crystal & symmetry & system & functional & change of net moment [μB] \\
\hline
MnFeSi2SbO10 & R-3m & neutral oxygen vacancy, at the O-rich extreme & ML-r2SCAN+U & 0.01 \\